Estimated by a model fitted to DFT

[surrogate HSE06] bulk 2H-WSe2, interstitial Co next to interstitial H (remark: shallow levels aren't counted): position of the +2/+1 level above the VBM = 0.77 eV
[ML-predicted HSE06] rutile GeO2, substitutional Ta on the Ge site directly beside Ni at an interstitial site (remark: shallow levels aren't counted): transition level above valence band (+2/+1) = 2.49 eV
[ML-HSE06] β-Ga2O3, interstitial Be atom with Al substituting for Ga as its nearest neighbour (remark: shallow levels aren't counted): thermodynamic +2/0 level above the valence band = 4.08 eV
[ML-HSE06] InGaZnO4 [P2/m], Zn-on-Ga substitution paired with interstitial Mn at nearest-neighbour distance, an ordered alloy (remark: shallow levels aren't counted): thermodynamic +2/+1 level above the valence band = 1.56 eV
[ML-HSE06] wurtzite AlN, Cl_N-Fe_Al pair (remark: shallow levels aren't counted): transition level for +2/+1 relative to the VBM = 1.72 eV
[estimated HSE06] alpha-Al2O3 [R-3c], Si atom occupying an Al site paired with a Cu interstitial (remark: shallow levels aren't counted): +3/+2 ionization level above the VBM = 2.28 eV
[estimated HSE06] monoclinic ZrO2 [P21/c], single O interstitial with substitutional Mn on the Zr site as its nearest neighbour (remark: shallow levels aren't counted): transition level above valence band (-1/-3) = 2.67 eV
[surrogate HSE06] rutile SnO2 [P42/mnm], nearest-neighbour pair of In substituting for Sn and Zr occupying one Sn site (remark: shallow levels aren't counted): energy of the 0/-1 transition above the valence band top = 0.77 eV
[surrogate HSE06] α-quartz SiO2, one Li atom in an interstitial position and one C atom in place of a host O atom side by side (remark: shallow levels aren't counted): E(0/-1) − E_VBM = 4.35 eV
[ML-predicted HSE06] wurtzite GaN [P63mc], substitutional Li on the Ga site next to Hf occupying one Ga site (remark: shallow levels aren't counted): ε(0/-1) referenced to the valence band edge = 0.73 eV
[ML-predicted HSE06] anatase (TiO2), one I atom in place of a host O atom paired with Li at an interstitial site at nearest-neighbour distance (remark: shallow levels aren't counted): (+4/+2) level measured from the valence band maximum = 1.18 eV
[estimated HSE06] HfSiO4 [I41/amd], substitutional Mn on the Hf sublattice paired with a P_Si substitution (remark: shallow levels aren't counted): transition level for +1/0 relative to the VBM = 2.19 eV
[surrogate HSE06] bixbyite Y2O3, C substituting for Y and the Fe_i defect on neighbouring sites (remark: shallow levels aren't counted): -4/-5 level relative to the VBM = 5.65 eV
[ML-HSE06] beta-Si3N4, zirconium on the silicon site beside oxygen at a nitrogen site (remark: shallow levels aren't counted): +1/-1 charge-state transition energy above the VBM = 3.73 eV
[ML-estimated HSE06] zinc-blende GaP [F-43m], Zr_Ga substitutional defect as a nearest neighbour of a single Te atom replacing P (remark: shallow levels aren't counted): +2/+1 thermodynamic level (from VBM) = 1.26 eV
[estimated HSE06] Hf0.5Zr0.5O2 in hafnia's polar orthorhombic form, with Hf and Zr in alternate (001) planes, Si occupying one Hf site in the first coordination shell of substitutional B on the Zr site (remark: shallow levels aren't counted): thermodynamic charge transition level (-3/-4) from the valence band = 5.53 eV